Machine-learning estimates (not first-principles results):

We ran ML-r2SCAN meta-GGA on ScGa3H (Pm-3m) and found that its G-modulus is 25.8 GPa.
When triclinic Al1 Cd7 P16 (P1) is calculated with ML-r2SCAN meta-GGA, the CBM effective mass is 1.35 m_e.